Calculated results with some random noise added

With approximate HSE06 hybrid DFT, we obtain for Hf on the In site adjacent to C on the O site in c-In2O3 (remark: at or just beyond a band edge in HSE06) a transition level above valence band (0/-1) of 3.22 eV.